Estimates for ideal, clean interfaces

When Au(100) [Fm-3m]/NaScO₂(10-14) [R-3m] is calculated with estimated r2SCAN+rVV10 (remark: this method failed a lab check: work of separation), the ideal work of separation is 0.74 J/m^2.

When Fm-3m Cu(111) on C2/c CaGa4O7(20-1) is calculated with estimated r2SCAN+rVV10 (remark: this method failed a lab check: work of separation), the ideal work of separation is 1 J/m^2.